# Learned estimates of DFT results for possibly hypothetical materials (not simulated directly)

[ML-r²SCAN+rVV10] In4BiLiS8 (R3m, no. 160), neutral vacant S site (Vac_S), S-rich: formation energy = 1.6 eV
[ML-DFT-r2SCAN] RuMn3 (Fm-3m, no. 225), neutral vacant Ru site (Vac_Ru), Ru-rich: formation energy = 1.9 eV
[ML-DFT-r2SCAN] AlBeAsPo (R3m, no. 160), neutral vacant Be site (Vac_Be), Be-rich: formation energy = 1.7 eV
[ML-r²SCAN+rVV10] lithium tetrafluoroantimonate (P21/c, no. 14), neutral vacant F site (Vac_F), F-rich: formation energy = 4.9 eV
[ML-DFT-r2SCAN] Zn2GeO3 (P-1, no. 2), neutral vacant O site (Vac_O), O-rich: formation energy = 4.0 eV
[ML-DFT-r2SCAN] NiZnBa2O5 (Amm2, no. 38), neutral vacant O site (Vac_O), O-rich: formation energy = 0.9 eV
[ML-DFT-r2SCAN] CrTh2N2S2 (I4/mmm), neutral N vacancy, N-rich: formation energy = 2.9 eV
[ML-DFT-PBEsol] Zr3MgN4 (Pm-3m, no. 221), neutral vacant N site (Vac_N), N-rich: formation energy = 3.8 eV
[ML-r²SCAN+rVV10] Sr5As2Se2 (Cmcm, no. 63), neutral vacant Se site (Vac_Se), Se-rich: formation energy = 5.0 eV
[ML-DFT-r2SCAN] SiGe3Bi2O11 (C2/m, no. 12), neutral vacant O site (Vac_O), O-rich: formation energy = 3.5 eV
[ML-DFT-r2SCAN] ZrMgS3 (R-3, no. 148), neutral vacant S site (Vac_S), S-rich: formation energy = 4.1 eV
[ML-DFT-r2SCAN] YFe4W2 (Pnnm), neutral Fe vacancy, Fe-rich: formation energy = 2.2 eV
[ML-DFT-PBEsol] Zr5Hf11H15 (P4mm, no. 99), neutral vacant H site (Vac_H), H-rich: formation energy = 1.2 eV
[ML-DFT-r2SCAN] GaCd2AgTe4 (Pmn21, no. 31), neutral vacant Ga site (Vac_Ga), Ga-rich: formation energy = 2.9 eV
[ML-r²SCAN+U] Mo2NdTlO8 (P4/nnc, no. 126), neutral vacant O site (Vac_O), O-rich: formation energy = 5.0 eV
[ML-DFT-r2SCAN] NbInMg2O6 (R3, no. 146), neutral vacant O site (Vac_O), O-rich: formation energy = 5.0 eV